Estimates, from a fitted model

Columns: ML-estimated Debye characteristic temperature [K]; ML-estimated volume per atom [Å³]
GdAl<sub>0.06</sub>Fe<sub>0.94</sub>O<sub>3</sub> 477 11.51
La<sub>2</sub>In<sub>3</sub>Se<sub>2</sub> 213 27.1
BaTiNi<sub>2</sub>Sb<sub>2</sub> 254 21.8
NiAs<sub>3</sub> 328 17.59
CuRh<sub>2</sub>Se<sub>3.9</sub>Te<sub>0.1</sub> (Fd-3m) 198 19.31
RhB<sub>2</sub> 593 8.92
Si<sub>3</sub>PdPt 334 15.50
CdEu<sub>5</sub>Te<sub>6</sub> 174 34.5
ScTaNbN<sub>3</sub> 618 10.70
Zr<sub>6</sub>Co<sub>20</sub>P<sub>13</sub> (P-6) 501 12.23
ScPd<sub>2</sub> 289 16.46
Lu3SiAg3Ge4 274 19.00
TaRh<sub>12</sub> 430 14.00
YIrPb5 142 26.4
YSi<sub>4</sub>Ga 400 18.43
Ba<sub>0.5</sub>Sr<sub>0.5</sub>ZnPF 347 19.46